Output of a DFT surrogate for possibly hypothetical materials (not calculations).

- Rb<sub>6</sub>Mn<sub>5</sub>Zn<sub>3</sub>Cl<sub>22</sub> in R3m: ML-r²SCAN+U+rVV10 electron mass (along c) 0.74 m_e
- K3Rb3Sn2 in P3m1: ML-r²SCAN+rVV10 electron mass (along c) 0.33 m_e